Estimated by a model fitted to DFT

Task: estimate the ML-hybrid DFT (HSE06) result for the (W_Zn + Mn_i) complex in ZnTe (remark: shallow levels aren't counted).
Answer: (0/−) thermodynamic transition level above the valence band edge 1.91 eV

Task: estimate the surrogate DFT (r2SCAN) result for V_O-mediated I_O diffusion in SnO (P4/nmm) (tetragonal, +1 charge state).
Answer: migration barrier 2.25 eV

Q: What does estimated hybrid DFT (HSE06) give for interstitial Cu next to interstitial N in cubic Y2O3 (Ia-3)?
A: The binding energy E_b for (Cu_i–N_i) (q = +4) formed from Cu_i (q = +2) + N_i (q = +2) (isolated defects minus complex) is -0.89 eV.

Task: estimate the estimated hybrid DFT (HSE06) result for the (Y_Zn + V_O) complex in ZnO.
Answer: binding energy E_b for neutral defects (isolated defects minus complex) -0.09 eV

Task: estimate the ML-predicted hybrid DFT (HSE06) result for C on Ge's site next to Sb on Ge's site in diamond-cubic Ge (Fd-3m) (remark: shallow levels aren't counted).
Answer: (+/0) thermodynamic transition level above the valence band edge 0.64 eV

Task: estimate the surrogate hybrid DFT (HSE06) result for the (Be_Hf + Mn_i) complex in m-HfO2.
Answer: binding energy E_b for (Be_Hf–Mn_i) (q = -2) formed from Be_Hf (q = -2) + Mn_i (q = 0) (isolated defects minus complex) 1.2 eV

Q: What does ML-hybrid DFT (HSE06) give for the (P_C + Fe_i) complex in 3C-SiC (remark: shallow levels aren't counted)?
A: The (3+/2+) thermodynamic transition level above the valence band edge is 0.05 eV.

Q: What does ML-hybrid DFT (HSE06) give for the (W_Zr + Li_i) complex in monoclinic ZrO2 (P21/c) (remark: shallow levels aren't counted)?
A: The (+/0) thermodynamic transition level above the valence band edge is 4.5 eV.